Approximate values from a learned model for materials that may not exist.

Formula	Symmetry	Case	Method	Remark	Result
ordered AgGaSe₀.₅S₁.₅	C2	La-on-Ga substitution (La_Ga)	ML-r2SCAN with HSE06 band edges	further charges may be stable	transition level above valence band (0/-1) 2.25 eV
ordered Mg₀.₅Zn₁.₅Sb₄SiBr₈	P2₁/c	-	ML-HSE06	-	estimated band gap 1.64 eV
a-In₀.₀₅Si₀.₂₃Te₀.₂Se₀.₅₂	-	-	ML-r2SCAN with HSE06's shift	a learned potential made the glass; this method failed a lab check	estimated Tauc gap 1.48 eV
Y15Sb3Te15As2	P21/c	-	ML-r2SCAN+rVV10	without LO-TO splitting	highest zone-center phonon frequency 219 cm-1